Machine-learning estimates, not calculations

At the ML-predicted r2SCAN+rVV10 level, Na2Te(110) [Fm-3m]/GeTe(110) [Fm-3m] shows a work of separation per unit area of 0.4 J/m2.
According to ML-predicted r2SCAN+rVV10, CaI2(0001) [P-3m1]/As2Te3(001) [C2/m] has a work of separation per unit area of 0.2 J/m2.
According to ML-predicted r2SCAN+rVV10, I4/mmm Pt2Si(101) on P63/mcm Y5Si3(10-10) has a work of separation per unit area of 3.3 J/m2.
At the ML-predicted r2SCAN+rVV10 level, NbPd3(112) [I4/mmm]/Nb5Te4(110) [I4/m] shows a work of separation per unit area of 2 J/m2.